Estimates for ideal, clean interfaces

## lead sulfide (100) [Fm3̄m]/tungsten disulfide (0001) [P6₃/mmc] junction
ML-r²SCAN+rVV10 results
interfacial work of separation: 0.37 J/m2